Machine-learning estimates for materials that may not exist (not calculations):

Calculations on 27.9La2O3-38.2TiO2-19.1Sc2O3-14.7ZrO2 glass (mol%) with ML-r2SCAN with HSE06's shift (remark: a learned potential made the glass; this method failed a lab check) yield an estimated Tauc gap of 4.63 eV.
With ML-r2SCAN with HSE06's shift, we obtain for 74.2SiO2-12.4Y2O3-13.5CaO glass (mol%) (remark: a learned potential made the glass; this method failed a lab check) an estimated Tauc gap of 6.59 eV.
Calculations on 79.5ZrO2-13.6Ta2O5-6.8TiO2 glass (mol%) with ML-r2SCAN with HSE06's shift (remark: a learned potential made the glass; this method failed a lab check) yield an estimated Tauc gap of 4.67 eV.
Calculations on 67.4SiO2-14.3Al2O3-18.3BaO glass (mol%) with ML-r2SCAN with HSE06's shift (remark: a learned potential made the glass; this method failed a lab check) yield an estimated Tauc gap of 6.52 eV.
Calculations on 31.2Ta2O5-61.1ZrO2-7.6Al2O3 glass (mol%) with ML-r2SCAN with HSE06's shift (remark: a learned potential made the glass; this method failed a lab check) yield an estimated Tauc gap of 4.84 eV.
With ML-r2SCAN with HSE06's shift, we obtain for amorphous Zr87Co13 oxide (remark: a learned potential made the glass; this method failed a lab check) an estimated Tauc gap of 4.51 eV.
Calculations on 60.8ZrO2-36.1TiO2-3.1Ta2O5 glass (mol%) with ML-r2SCAN with HSE06's shift (remark: a learned potential made the glass; this method failed a lab check) yield an estimated Tauc gap of 4.32 eV.
Calculations on 87.6SiO2-12.4Sc2O3 glass (mol%) with ML-r2SCAN with HSE06's shift (remark: a learned potential made the glass; this method failed a lab check) yield an estimated Tauc gap of 6.28 eV.
With ML-r2SCAN with HSE06's shift, we obtain for As47S35Te18 glass (remark: a learned potential made the glass; this method failed a lab check) an estimated Tauc gap of 1.19 eV.
Calculations on amorphous Zn42Mg30In20Sn8 oxide with ML-r2SCAN with HSE06's shift (remark: a learned potential made the glass; this method failed a lab check) yield an estimated Tauc gap of 2.47 eV.
Calculations on Al22As11Ga34Te33 glass with ML-r2SCAN with HSE06's shift (remark: a learned potential made the glass; this method failed a lab check) yield an estimated Tauc gap of 1.15 eV.
With ML-r2SCAN with HSE06's shift, we obtain for amorphous Ni66La24Si8Bi2 oxynitride with 14% N (remark: a learned potential made the glass; this method failed a lab check) an estimated Tauc gap of 3.50 eV.
Calculations on Ge60Y10Te12Se18 glass with ML-r2SCAN with HSE06's shift (remark: a learned potential made the glass; this method failed a lab check) yield an estimated Tauc gap of 0.67 eV.
Calculations on 48Al2O3-37.4HfO2-14.6La2O3 glass (mol%) with ML-r2SCAN with HSE06's shift (remark: a learned potential made the glass; this method failed a lab check) yield an estimated Tauc gap of 5.96 eV.
With ML-r2SCAN with HSE06's shift, we obtain for 21.1Y2O3-42.3SrO-19.7La2O3-16.9ZrO2 glass (mol%) (remark: a learned potential made the glass; this method failed a lab check) an estimated Tauc gap of 4.91 eV.
Calculations on amorphous La82Al12Nb6 oxide with ML-r2SCAN with HSE06's shift (remark: a learned potential made the glass; this method failed a lab check) yield an estimated Tauc gap of 4.78 eV.
Calculations on amorphous Co57Hf43 oxide with ML-r2SCAN with HSE06's shift (remark: a learned potential made the glass; this method failed a lab check) yield an estimated Tauc gap of 4.08 eV.
Calculations on Ge41S13Se46 glass with ML-r2SCAN with HSE06's shift (remark: a learned potential made the glass; this method failed a lab check) yield an estimated Tauc gap of 1.33 eV.
Calculations on Ga52Se27Te21 glass with ML-r2SCAN with HSE06's shift (remark: a learned potential made the glass; this method failed a lab check) yield an estimated Tauc gap of 1.17 eV.
With ML-r2SCAN with HSE06's shift, we obtain for 33.3Ta2O5-58.2TiO2-8.5K2O glass (mol%) (remark: a learned potential made the glass; this method failed a lab check) an estimated Tauc gap of 4.27 eV.
With ML-r2SCAN with HSE06's shift, we obtain for amorphous La91Al9 oxynitride with 16% N (remark: a learned potential made the glass; this method failed a lab check) an estimated Tauc gap of 3.23 eV.
Calculations on 93.3ZrO2-3.6B2O3-3.1SrO glass (mol%) with ML-r2SCAN with HSE06's shift (remark: a learned potential made the glass; this method failed a lab check) yield an estimated Tauc gap of 5.09 eV.
With ML-r2SCAN with HSE06's shift, we obtain for P0.73Al0.27O1.307N0.615 glass (remark: a learned potential made the glass; this method failed a lab check) an estimated Tauc gap of 5.77 eV.
With ML-r2SCAN with HSE06's shift, we obtain for 36.1Nb2O5-63.9WO3 glass (mol%) (remark: a learned potential made the glass; this method failed a lab check) an estimated Tauc gap of 4.00 eV.